# Learned estimates of DFT results for real and hypothetical materials (not first-principles results)

Calculations on LaTiSbO$_6$ [P1] with ML-r2SCAN meta-GGA yield a total infrared intensity of 9662 km/mol. Calculations on bct In(101)/cubic MgAl$_2$O$_4$(110) with ML-r2SCAN+rVV10 with HSE06 band edges (remark: this method failed a lab check) yield a p-type Schottky barrier of 4.37 eV. Calculations on Ti5In3Ga2Cu18Pd12 [P1] with ML-r2SCAN meta-GGA yield an Im ε$_{inter}$ at ħω = 1.5 eV of 35.3. With ML-r2SCAN meta-GGA, we obtain for the strontium zinc silicide Sr$_3$Zn$_4$Si$_2$ [C2/m] (remark: probably metallic, and in good metals electrons carry most of the heat) a theoretical minimum κ$_L$ of 0.656 W/mK.